The numbers that follow are not calculations or measurements: all are machine-learned estimates of what the specified method would give. Some random noise has been added.

For a system consisting of F on O's site next to interstitial Ni in rutile TiO2 (P42/mnm), the ML-predicted HSE06 binding energy E$_{b}$ for neutral defects (> 0 is attractive) is about -0.4 eV.
The binding energy for neutral defects (energy cost of separating the pair) that ML-predicted HSE06 assigns to Nb on Zr's site next to interstitial H in monoclinic ZrO2 (P21/c) is 0.8 eV.
The predicted association energy (neutral pair from neutral constituents, energy released on pairing) for interstitial Ta adjacent to Ge replacing La in rhombohedral perovskite lanthanum aluminium oxide, using ML-predicted HSE06, is 5.1 eV.
If ML-predicted HSE06 is used for the complex formed by fluorine substituting for oxygen and iron substituting for silicon in zircon-type HfSiO<sub>4</sub>, the resulting binding energy of the complex (isolated defects minus complex) for neutral defects is about 5.5 eV.
ML-predicted HSE06 puts the neutral-pair binding energy for a pair of adjacent defects in MoSe2 monolayer comprising a single Zn adatom and an adsorbed Fe atom at 1.4 eV.
Based on ML-predicted HSE06, the Eb for neutral pair from neutral constituents (positive if bound) for Znᵢ–Te_N in wurtzite AlN is estimated at -0.08 eV.
